## ordered KNaTe0.5S0.5 (space group P4mm, no. 99)
ML-r2SCAN+rVV10 results
hole DOS effective mass: 3.6 m_e

## CaOs2GeSi (space group I4mm, no. 107)
ML-r2SCAN meta-GGA results
bandwidth of hyperbolic dispersion: 0.00 eV

## CrSnTeO6 (space group Cmcm, no. 63)
ML-HSE06 hybrid DFT results
reflectivity below the band gap: 0.12

## Ba3SeS2 (space group P-3m1)
ML-r2SCAN meta-GGA results
polaron binding energy E_p (holes): 90 meV

## SrMo4O8 (space group R-3m, no. 166)
ML-HSE06, on the structure from r2SCAN+U, of the electrons alone, at long wavelengths results
refractive index n: 2.3

## PuTe (space group Fm-3m, no. 225)
ML-r2SCAN+rVV10 results
remark: probably metallic, and in good metals electrons carry most of the heat
minimum lattice thermal conductivity: 0.37 W/(m·K)

## InScO3 (space group P63cm, no. 185)
ML-r2SCAN meta-GGA results
largest effective transverse piezoelectric coefficient of a clamped film: 0.19 C/m²

## CaNiRuPt2 (space group C2/m, no. 12)
ML-r2SCAN meta-GGA results
root-mean-square Fermi velocity: 3.4 ×10⁵ m/s